compound & method & remark & result \\
\hline
K0.5Ag0.5Ta0.5Nb0.5O3/CaHfO3 on BaHf0.25Ti0.75O3(001) & an ML model of a dielectric-dependent hybrid+SOC & this method failed a lab check & conduction-band edge of CaHfO$_3$ above that of K$_{0.5}$Ag$_{0.5}$Ta$_{0.5}$Nb$_{0.5}$O$_3$ 2.95 eV \\
1L GeSe in contact with NiAl (110) & ML-r2SCAN+rVV10 with HSE06 band edges & this method failed a lab check & electron barrier height 1.04 eV \\